According to ML-DFT (r2SCAN), GaSb2RhO8 (space group I-4, no. 82) has a shear modulus of 79 GPa. According to ML-HSE06 with spin-orbit coupling, Sc3SbTe6 (space group R-3m, no. 166) has a predicted band gap of 0.90 eV. According to ML-r²SCAN+rVV10, BaZn(SeO3)2 (space group P21/c, no. 14) has a shear modulus of 16.3 GPa. At the ML-r²SCAN+rVV10 level, sodium thiocarbonate (space group C2/c, no. 15) shows an electron effective mass of 1.06 electron masses. According to ML-r²SCAN+rVV10, amorphous Y72Cu16Sr12 oxide (remark: a learned potential made the glass) has a formation energy of -3.42 eV/atom. At the ML-r²SCAN+rVV10 level, a stack of two PdI2O6 monolayers (remark: this method failed a lab check) shows a work of separation of 0.803 J/m². At the ML-hybrid DFT (HSE06) level, the point defect O_P in germanium monophosphide (space group C2/m, no. 12) (remark: further charges may be stable) shows a transition level above valence band (0/-1) of 0.45 eV. According to ML-r²SCAN+rVV10 with HSE06 band edges, Fm-3m Cu(100) on P31c Si3N4(10-10) (remark: this method failed a lab check) has an electron barrier of 4.17 eV. At the ML-r²SCAN+U level, AgCuCrF6 (space group P-31c, no. 163) shows a bulk modulus of 58 GPa. At the ML-DFT (r2SCAN) level, the (211) surface of LaCo4B4 (space group P42/nmc, no. 137) shows a surface energy of 1.83 J/m². At the ML-r²SCAN+rVV10 level, the Bi(01-12)/single-layer Bi2Se3 junction shows a unrelaxed work of separation of 0.35 J/m². According to ML-BEEF-vdW, on RPBE's structures, the (103) surface of Ni4FeSe4 (space group I-42m, no. 121) has an adsorption energy of O by BEEF-vdW of 1.27 eV.